# Surrogate-model predictions

With ML-r2SCAN+U, we obtain for CdMg$_{2}$CaCs$_{4}$F$_{12}$ (#6) (at 300 K) a median mean free path of heat-carrying phonons of 14.8 nm.
Calculations on CdZnLu$_{4}$O$_{8}$ (#160) (at 300 K) with ML-r2SCAN meta-GGA yield a median mean free path of heat-carrying phonons of 84 nm.
With ML-r2SCAN+U, we obtain for SrMgNiAs$_{2}$O$_{8}$ (#2) (at 300 K) a median mean free path of heat-carrying phonons of 18.1 nm.
With ML-r2SCAN meta-GGA, we obtain for GdAl$_{3}$Sc$_{4}$O$_{12}$ (#53) (at 300 K) a median mean free path of heat-carrying phonons of 59 nm.
With ML-r2SCAN meta-GGA, we obtain for Ba3TeO6 (P21/c) (at 300 K) a median mean free path of heat-carrying phonons of 4.6 nm.
Calculations on NiAl2Cl8 (C2/c) (at 300 K) with ML-r2SCAN+U+rVV10 yield a median mean free path of heat-carrying phonons of 11.0 nm.
With ML-r2SCAN meta-GGA, we obtain for NpRh$_{2}$Na$_{2}$S$_{6}$ (#12) (at 300 K) a median mean free path of heat-carrying phonons of 26.6 nm.
With ML-r2SCAN meta-GGA, we obtain for CuPtCrS4 (Imma) (at 300 K) a median mean free path of heat-carrying phonons of 195 nm.